Nb2SnO6 (space group Pmm2, no. 25)
functional: ML-r2SCAN meta-GGA
modulus of rigidity (G): 51 GPa

SrCaMn2As2F2 (space group P4mm)
functional: ML-r2SCAN meta-GGA
modulus of rigidity (G): 35 GPa

Ag5Al3Ca5Ba (space group P6/mmm, no. 191)
functional: ML-GGA-PBEsol
modulus of rigidity (G): 18 GPa

TiTl2Hf2C3N2 (space group P-6m2, no. 187)
functional: ML-r2SCAN meta-GGA
modulus of rigidity (G): 65 GPa

Al3Ag2Y3 (space group Cmcm, no. 63)
functional: ML-r2SCAN meta-GGA
modulus of rigidity (G): 39 GPa

Os4Ta3B2 (space group Cmmm, no. 65)
functional: ML-r2SCAN meta-GGA
modulus of rigidity (G): 169 GPa

GaNb6ScCa3O13 (space group Cm, no. 8)
functional: ML-r2SCAN meta-GGA
modulus of rigidity (G): 80 GPa

SrSn2O3 (space group Pnma)
functional: ML-r2SCAN meta-GGA
modulus of rigidity (G): 18 GPa

GdBaB4N4 (space group P21/m, no. 11)
functional: ML-r2SCAN meta-GGA
modulus of rigidity (G): 63 GPa

ordered Zn0.25Mg0.75Se (space group P63mc, no. 186)
functional: ML-r2SCAN meta-GGA
modulus of rigidity (G): 19 GPa

Sb7Ir (space group P-1, no. 2)
functional: ML-r2SCAN meta-GGA
modulus of rigidity (G): 42 GPa

Sb8Se3 (space group R-3m, no. 166)
functional: ML-r2SCAN+rVV10
modulus of rigidity (G): 23 GPa